Crystal; Space group; System; Functional; Remark; Result
CuZn (110)–In₂O₃ (112̄0) (corundum structure) interface; -; -; ML-r2SCAN+rVV10; this method failed a lab check; work of separation 1.46 J/m²
SrAgAuIn; R3m; Vac_Sr⁰ defect, Sr-rich chemical potentials; ML-r²SCAN; -; formation energy 2.67 eV
CaBe₈As₆; C2/m; Vac_As⁰ defect, As-rich chemical potentials; ML-r²SCAN; -; formation energy 3.40 eV
LaCu₄Al₈; I4/mmm; -; ML-r²SCAN; without LO-TO splitting; highest zone-center phonon frequency 367 cm⁻¹
ThNI; R3; (0001) face; ML-r²SCAN; -; ionization potential 6.27 eV
Rb3SiF7; Imma; -; ML-r²SCAN; -; static dielectric constant 6.12
LuTaO₄; P2/c; Vac_Ta defect, in the growth limit that most favours this defect; ML-r2SCAN with HSE06 band edges; further charges may be stable; formation energy with Fermi level in mid gap 4.59 eV
La₄Ga₃Ag₃Pd₁₃; P3̄; -; ML-r²SCAN; -; bulk modulus 112 GPa